non-crystalline La0.72N0.2H0.08 (ρ = 2.318 g/cm³) by ML-r²SCAN with HSE06's shift (remark: a learned potential made the glass; this method failed a lab check) → refractive index at 633 nm 2.39
P42/mnm IrO2(100) on Pm-3m AuZn(110), fit 4 by ML-r²SCAN+rVV10 → shortest distance across 1.9 Å